Values estimated by a neural network for materials that may not exist (not simulated directly)

At the ML-r²SCAN level, sodium hexafluorozirconate(IV) (Na2ZrF6) (No. 164) shows an average LO phonon energy of 46 meV.
At the ML-r2SCAN+rVV10 and r2SCAN level, MgSr2As2 (No. 72) shows an average LO phonon energy of 23 meV.
According to ML-r2SCAN+rVV10 and r2SCAN, Cu3Al2YSe6 (No. 12) has an average LO phonon energy of 29 meV.
At the ML-r²SCAN level, Ca2MgGe2O7 (P-421m) shows an average LO phonon energy of 47 meV.
At the ML-r²SCAN level, CaPtO2 (P4/mbm) shows an average LO phonon energy of 43 meV.
At the ML-r2SCAN+rVV10 and r2SCAN level, Ca3Na3BSb4 (No. 186) shows an average LO phonon energy of 23 meV.
At the ML-r²SCAN level, MgAg2GeSe4 (No. 121) shows an average LO phonon energy of 27 meV.
At the ML-r²SCAN level, rubidium hexafluorostannate(IV) (Rb2SnF6) (No. 164) shows an average LO phonon energy of 29 meV.